{"compound": "rhombohedral Ga2Pt3Se6", "space_group": "R3, no. 146", "system": "Se-on-Ga antisite (SeGa)", "method": "ML-r2SCAN+rVV10 with HSE06 band edges", "remark": "further charges may be stable", "ε(+1/0) − E_v [eV]": 0.47}
{"compound": "tetragonal ZnIrHf2", "space_group": "I41/amd, no. 141", "method": "ML-r²SCAN", "heat of formation [eV per atom]": -0.63}